# Output of a DFT surrogate for materials that may not exist

We ran ML-DFT (r2SCAN) on orthorhombic BeGaFe₆Re₂Pt₂ (space group Amm2) and found that its bulk modulus is 202 GPa.